Estimates, from a fitted model

For each compound: ML-estimated forbidden gap [electron-volts]; ML-estimated volume per atom [Å³]; ML-estimated ΔH_f [eV/atom]
B0.03C0.97, 3.87 6.64 0.01
RbSm0.99Nd0.01GeSe4, 2.20 29.9 -1.3
CsTbSe2, 2.93 32.3 -2.0
Ca2Cd0.9Cu0.1TeO6, 3.41 12.63 -2.3
Ga1.89Cu0.11Se2.85, 1.97 24.4 -0.78
KSbS6As2, 2.08 25.3 -0.43
YbInS3, 1.74 23.0 -1.5
K0.3Rb0.7Tb2AgS4, 2.20 24.5 -1.8
Lu4Hf3Te12, 0.37 30.5 -1.2
OsInS, 0.75 18.54 -0.32
HMo0.06Os0.94O3, 0.76 10.25 -1.1
H9CrHg3Cl3, 2.94 15.55 -0.24
MnBaLi3N3, 1.05 12.67 -0.70
Mg1.81Sb0.19O, 2.14 13.46 -2.0
AgSb(AsSe3)2, 1.28 25.1 -0.15
Ta2Mg3B2H18O20, 5.04 8.49 -1.8